Predictions of a model fitted to DFT for materials that may not exist

compound; method; valence offset (film less substrate) [eV]
P-3m1 SnS2(0001) on Pa-3 MgSe2(100); ML-r2SCAN+rVV10 with HSE06 band edges; -1.28